Estimates, from a fitted model

For each compound: ML-estimated elastic stiffness constant C44 [gigapascals]; ML-estimated Debye temperature [K]
LiTb2H7 | 45.4 455
Sc₀.₀₀₈₈In₀.₈Cu₆.₃₂Mo₀.₈₇₁₂ | 66 294
RbBaF₃ | 14.0 245
CeS₀.₃₉Te₁.₅₆ | 27.9 206
InAsO₄ (indium orthoarsenate) | 51 395
Fm-3m PtB12 | 195 877
Si₃Zn₀.₃₂Al₃.₆₈ | 37.0 477
Hf0.2Ta0.8Si2 | 146 531